Calculated results with some random noise added

With approximate DFT-HSE06, we obtain for the Ta–H complex (Ta_Hf–H_i) in m-hafnia a pair binding energy for neutral pair from neutral constituents (energy released on pairing) of 2.86 eV.
Calculations on the Si–Zn complex (SiAl–ZnAl) in alpha-aluminum oxide with approximate DFT-HSE06 yield a pair binding energy for (Si_Al–Zn_Al)′′ from Si_Al′ + Zn_Al′ (energy released on pairing) of 0.02 eV.
Calculations on the Li–O complex (Li_i–O_i) in silicon with approximate DFT-HSE06 yield a pair binding energy for Fermi energy at mid-gap (energy released on pairing) of 0.39 eV.
With approximate DFT-HSE06, we obtain for a vacancy of Hf next to interstitial H in HfZrO4 in Pc (an ordered alloy) (remark: the host may rearrange around v_Hf–H_i(+1); v_Hf(0) can rearrange into a lower defect; the host may rearrange around v_Hf(0); v_Hf can rearrange into a lower defect) a pair binding energy for (V_Hf–H_i)• from V_Hf× + H_i• (energy released on pairing) of 0.93 eV.
With approximate DFT-HSE06, we obtain for the Mg–O complex (MgIn–OP) in indium(III) phosphide a pair binding energy for Fermi energy at the conduction band edge (energy released on pairing) of 0.63 eV.
Calculations on the In–H complex (In_Sn–H_i) in cassiterite (stannic oxide) with approximate DFT-HSE06 yield a pair binding energy for (In_Sn–H_i)× from In_Sn′ + H_i• (energy released on pairing) of 0.36 eV.
Calculations on the Si–Si complex (SiN–SiN) in beta-silicon nitride in P6_3/m with approximate DFT-HSE06 yield a pair binding energy for neutral pair from neutral constituents (energy released on pairing) of 4.84 eV.
Calculations on Si on In's site next to interstitial O in bixbyite In2O3 in Ia-3 with approximate DFT-HSE06 yield a pair binding energy for neutral pair from neutral constituents (energy released on pairing) of 0.65 eV.
Calculations on the B–P complex (BC–PC) in 4H-silicon carbide with approximate DFT-HSE06 yield a pair binding energy for (B_C–P_C)× from B_C′ + P_C• (energy released on pairing) of 0.86 eV.
Calculations on the Se–Se complex (SeAs–SeAs) in gallium(III) arsenide with approximate DFT-HSE06 yield a pair binding energy for (Se_As–Se_As)•• from Se_As• + Se_As• (energy released on pairing) of -0.19 eV.
Calculations on the N–F complex (N_O–F_i) in α-quartz silicon dioxide in P3_221 with approximate DFT-HSE06 (remark: N_O–F_i can rearrange into a lower defect; F_i can rearrange into a lower defect) yield a pair binding energy for (N_O–F_i)′′ from N_O′ + F_i′ (energy released on pairing) of -1.37 eV.
Calculations on the vacancy–vacancy complex (VSn–VSn) in α-stannous oxide with approximate DFT-HSE06 (remark: the host may rearrange around v_Sn–v_Sn(-2)) yield a pair binding energy for Fermi energy at the valence band edge (energy released on pairing) of -0.3 eV.
Calculations on C on O's site next to interstitial H in monoclinic ZrO2 in P21/c with approximate DFT-HSE06 yield a pair binding energy for (C_O–H_i)••• from C_O•• + H_i• (energy released on pairing) of 1.23 eV.